formula  space group  method  result
Rb2MgHF3  Immm  ML-r2SCAN shifted to the HSE06 gap  ideal solar cell efficiency η (thickness L = 0.5 μm, direct absorption) 0.0 %
CuZnVO4  Imma  ML-r2SCAN  F_vib including zero-point energy at 50 K 63.2 meV/atom